Estimates for ideal, clean interfaces

Compound; Method; Remark; Work of separation (WoS) [J m⁻²]
hexagonal YGa2(10-11)/tetragonal VNi3(101) stack; ML-predicted r²SCAN+rVV10; -; 3.78
P4/mmm CoPt(101) on P6/mmm TaB2(10-12); ML-predicted r²SCAN+rVV10; -; 3.59
cubic Co(100)/hexagonal TaSi2(0001) stack; ML-predicted r²SCAN+rVV10; -; 5.13
tetragonal TaO2(100)/trigonal Ag2F(10-10) stack; ML-predicted r²SCAN+rVV10; -; 1.52
hexagonal Cd(0001)/tetragonal WO3(001) stack; ML-predicted r²SCAN+rVV10; this method failed a lab check: work of separation; 0.57
cubic NbRh3(100)/rhombohedral YOF(0001) stack; ML-predicted r²SCAN+rVV10; this method failed a lab check: work of separation; 0.7
R-3m Bi(0001) on R-3m Sr2NI(10-14); ML-predicted r²SCAN+rVV10; this method failed a lab check: work of separation; 0.4
orthorhombic SrRuO3(010)/orthorhombic ZrGe2(010) stack; ML-predicted r²SCAN+rVV10; -; 4.79
hexagonal Lu(0001)/cubic Na2Se(111) stack; ML-predicted r²SCAN+rVV10; this method failed a lab check: work of separation; 0.59
cubic TiC(100)/cubic Cr(110) stack; ML-predicted r²SCAN+rVV10; -; 3.53
rhombohedral KDyS2(10-14)/tetragonal Ba3TiS5(001) stack; ML-predicted r²SCAN+rVV10; -; 0.66
C2/m Nb6C5(11-1) on P6/mmm TiB2(0001); ML-predicted r²SCAN+rVV10; -; 4.72
tetragonal In(110)/cubic Na2S(111) stack; ML-predicted r²SCAN+rVV10; this method failed a lab check: work of separation; 0.37
Cmcm TiSi2(010) on Pm-3n Nb3Sn(110); ML-predicted r²SCAN+rVV10; -; 4.93
cubic Rb2O(111)/orthorhombic In4Se3(010) stack; ML-predicted r²SCAN+rVV10; -; 0.29
cubic YNiSb(100)/cubic ZnTe(110) stack; ML-predicted r²SCAN+rVV10; -; 0.94
cubic PtIn2(111)/tetragonal Si3Ge(110) [diamond structure (100)] stack; ML-predicted r²SCAN+rVV10; this method failed a lab check: work of separation; 1.76
cubic LaNi2(100)/tetragonal TlAlF4(001) stack; ML-predicted r²SCAN+rVV10; this method failed a lab check: work of separation; 1.85
cubic Au(100)/orthorhombic Y3GaO6(110) stack; ML-predicted r²SCAN+rVV10; this method failed a lab check: work of separation; 0.9
hexagonal ScB2(11-20)/TiSi2(010) [Cmcm] stack; ML-predicted r²SCAN+rVV10; -; 3.46
cubic PrH2(111)/cubic Fe3Si(100) stack; ML-predicted r²SCAN+rVV10; -; 2.41
cubic Au(100)/hexagonal K3Bi(10-10) stack; ML-predicted r²SCAN+rVV10; this method failed a lab check: work of separation; 1.07
cubic NiO(100)/rhombohedral KDyS2(0001) stack; ML-predicted r²SCAN+rVV10; -; 0.32
trigonal CaMg2As2(0001)/cubic PbSe(111) stack; ML-predicted r²SCAN+rVV10; -; 0.78